Machine-learning estimates, not calculations

Compound  Theory  Remark  Work of separation [J/m2]
Pnnm CrB4(100) on I4/mcm W2B(101)  ML-predicted r2SCAN+rVV10  -  5.5
P63/mmc Hf2S(10-10) on Fm-3m LaH2(111)  ML-predicted r2SCAN+rVV10  -  1.4
WC(10$\bar{1}$0)/SrHfO$_3$(001)  ML-predicted r2SCAN+rVV10  this method failed a lab check: work of separation  1.7
NbSe$_2$(0001)/NbP(101)  ML-predicted r2SCAN+rVV10  -  1.1
TaRu(101)/MgSb$_2$O$_6$(001)  ML-predicted r2SCAN+rVV10  this method failed a lab check: work of separation  5.1
PtIn$_2$(111)/ThRh$_3$(111)  ML-predicted r2SCAN+rVV10  -  2.4
Fd-3m YNi2(111) on Fm-3m SrS(100)  ML-predicted r2SCAN+rVV10  this method failed a lab check: work of separation  1.3
Im-3m Ir3Ge7(110) on I-42m Cu2CdSiTe4(110)  ML-predicted r2SCAN+rVV10  this method failed a lab check: work of separation  1.3
SrTl(111)/PdHg(110)  ML-predicted r2SCAN+rVV10  -  1.7
Pa-3 CuS2(100) on Pa-3 PdAs2(110)  ML-predicted r2SCAN+rVV10  -  0.9
I-42m Ag2BaGeS4(001) on Fm-3m KCl(100)  ML-predicted r2SCAN+rVV10  -  0.3
Sb(0001)/HfB$_2$(11$\bar{2}$0)  ML-predicted r2SCAN+rVV10  -  1.5